Estimates, from a fitted model

Columns: ML-estimated bulk modulus K [GPa]; ML-estimated energy of formation [eV/atom]; ML-estimated thermal conductivity κ [W/(cm K)]
Zr4GeC3 = 180 -1.03 0.274
Yb2KSe3 = 44 -1.97 0.0178
Ba5Ta1.94Nb0.06O10 = 90 -3.21 0.0135
ZrGeRu = 190 -0.86 0.154
V2Ca = 74 0.13 0.159
Fe2BaO3 = 80 -2.02 0.0271
Zr4C3 = 180 -1.01 0.280
KB2Br7 = 8 -0.94 0.0068
TaTe4Au (space group P2/c, #13) = 42 -0.28 0.0145
ordered MgS0.2Te0.8 = 44 -1.18 0.0311
Zn3Pr4O10 = 150 -2.93 0.0264
Sc2Ca3Na2Si5O13 = 100 -3.15 0.0283
PtNi2 = 220 -0.09 0.92
Sn6Rb2O13 = 130 -1.97 0.0423
Ga4Cr2Ca4O13 = 110 -2.70 0.0264
Ba1.94Sr0.06YCu3O6.85 = 110 -2.14 0.057